Estimated by a model fitted to DFT

MgI₂(0001) (P3̄m1) with a SrCuAs(112̄0) (P6₃/mmc) overlayer by surrogate r²SCAN+rVV10 => ideal work of separation (W_sep) 0.3 J/m2
Pd(001)–HfO₂(001) (baddeleyite type) interface by surrogate r²SCAN+rVV10 (remark: this method failed a lab check: a work of adhesion's change between two substrates) => separation work 1.5 J/m2
AlN(101̄0) (P6₃mc) with an YbHg(111) (Pm3̄m) overlayer by surrogate r²SCAN+rVV10 (remark: this method failed a lab check: work of separation) => ideal work of separation (W_sep) 1.9 J/m2
Ti₅Se₄(110) (I4/m) with a W₂C(010) (Pbcn) overlayer by surrogate r²SCAN+rVV10 => ideal work of separation (W_sep) 2.7 J/m2
Zn(0001)–scheelite-type LiYF₄(101) interface by surrogate r²SCAN+rVV10 (remark: this method failed a lab check: a work of adhesion's change between two substrates) => separation work 0.3 J/m2
GaSb(110) (F4̄3m) with a ScNiSb(110) (F4̄3m) overlayer by surrogate r²SCAN+rVV10 => ideal work of separation (W_sep) 2.1 J/m2
I4/mcm Fe2B(211) on Fm-3m Rb2O(111) by surrogate r²SCAN+rVV10 (remark: this method failed a lab check: work of separation) => ideal work of separation (W_sep) 0.4 J/m2
P4/mmm TaRu(110) on Pnma BaCO3(100) by surrogate r²SCAN+rVV10 (remark: this method failed a lab check: work of separation) => ideal work of separation (W_sep) 1 J/m2